# Output of a DFT surrogate for real and hypothetical materials (not calculations)

| Formula | Space group | Functional | Universal anisotropy index A^U |
|---|---|---|---|
| PdBa6O5 | C2/m | ML-r²SCAN | 0.123 |
| AlGaLa2 | P2_1/m | ML-r²SCAN | 1.41 |
| Sc2SiTe | R-3m | ML-r²SCAN | 0.64 |
| PtPb3Bi | P42/mnm | ML-r²SCAN | 0.78 |